Neural-network predictions for materials that may not exist.

We ran ML-r²SCAN+rVV10 on the In (001)/rhombohedral MoS₂ (0001) interface and found that its smallest cross-interface atomic separation is 3.1 Å. We ran ML-r²SCAN+rVV10 on the ScB₂ (101̄1)/B₄C (010) interface and found that its smallest cross-interface atomic separation is 1.7 Å. We ran ML-r²SCAN+rVV10 on Pnma YScO3(001) on F-43m CdS(110) and found that its smallest cross-interface atomic separation is 2.2 Å. When the hexagonal BN (0001)/K₂S (111) interface is calculated with ML-r²SCAN+rVV10, the smallest cross-interface atomic separation is 3.1 Å.